Estimated by a model fitted to DFT

Formula, Space group, System, Method, Result
monoclinic hafnium oxide, -, As(O)-Cu(i), estimated HSE06, binding energy (positive if they attract) (As_O(-1) + Cu_i(+2) → As_O–Cu_i(+1)) 1.25 eV
4H-silicon carbide, "P63mc, hexagonal", C(i)-Mn(i), surrogate HSE06, binding energy (positive if they attract) (C_i(0) + Mn_i(0) → C_i–Mn_i(0)) 2.73 eV